A fitted model's guesses for materials that may not exist (not simulated directly).

With ML-DFT (r2SCAN), we obtain for the (0001) surface of Lu2SeS2 [R-3m] a γ<sub>surf</sub> of 0.05 J/m2.
With ML-DFT (r2SCAN), we obtain for a SnIn<sub>2</sub>Cr<sub>6</sub>LaCa<sub>4</sub>(100) slab [#26] a γ<sub>surf</sub> of 0.94 J/m2.
With ML-DFT (r2SCAN), we obtain for the (100) facet of HfTaN (hafnium tantalum nitride) [#12] a γ<sub>surf</sub> of 2.66 J/m2.
With ML-r2SCAN+rVV10, we obtain for the (111) facet of RbNaGa<sub>2</sub>Se<sub>3</sub> (rubidium sodium gallium selenide) [#12] a γ<sub>surf</sub> of 0.42 J/m2.
With ML-r2SCAN+rVV10, we obtain for the (010) facet of NpS<sub>3</sub> (neptunium sulfide) [#11] a γ<sub>surf</sub> of 0.31 J/m2.
With ML-DFT (r2SCAN), we obtain for a SnScAgSeS<sub>2</sub>(010) slab [#63] a γ<sub>surf</sub> of 0.25 J/m2.
With ML-r2SCAN+rVV10, we obtain for the (21-30) facet of Th<sub>5</sub>CoSb<sub>3</sub> (thorium cobalt antimonide) [#193] a γ<sub>surf</sub> of 1.21 J/m2.
Calculations on the (11-20) surface of Re3TcC2 [P-3m1] with ML-DFT (r2SCAN) yield a γ<sub>surf</sub> of 3.61 J/m2.
With ML-DFT (r2SCAN), we obtain for the (010) surface of TaCu [Cmmm] a γ<sub>surf</sub> of 2.15 J/m2.
Calculations on a Ca<sub>10</sub>P<sub>2</sub>Cl<sub>6</sub>O<sub>7</sub>(001) slab [#139] with ML-r2SCAN+rVV10 yield a γ<sub>surf</sub> of 0.31 J/m2.
Calculations on the (101) facet of Tb<sub>2</sub>Fe<sub>12</sub>P<sub>7</sub> (terbium iron phosphide) [#6] with ML-DFT (r2SCAN) yield a γ<sub>surf</sub> of 1.60 J/m2.
Calculations on a RhLaSiO(112) slab [#129] with ML-DFT (r2SCAN) yield a γ<sub>surf</sub> of 1.17 J/m2.